Estimates, from a fitted model

ML-estimated Debye temperature [K]:
Zn2ReSeS3: 244
Zr2Ni0.9Mn0.1 intermetallic: 227
barium lanthanum germanide Ba2LaGe2: 189
Ta0.37Fe0.63: 397
Cs0.25K0.75 intermetallic: 67.0
gold palladium telluride Au0.13Pd0.87Te2 (P-3m1, No. 164): 206
P-3m1 Zr2C0.8Co0.2: 351
Mo5Ni4Si4: 508